| compound | symmetry | functional | volume-specific absorption cross-section σ_abs/V of a small sphere in H₂O (700–1350 nm) [μm²/μm³] |
|---|---|---|---|
| YSbS | I4/mmm, #139 | ML-r2SCAN+rVV10 | 4.99 |
| SrMgAl | C2/m, #12 | ML-r2SCAN | 5.67 |